ML estimates (not simulated directly):

Task: estimate the ML-r²SCAN result for the (10-1) facet of Zn2Ca2As3 [C2/m] (from the bulk band edges).
Answer: ionization energy 3.5 eV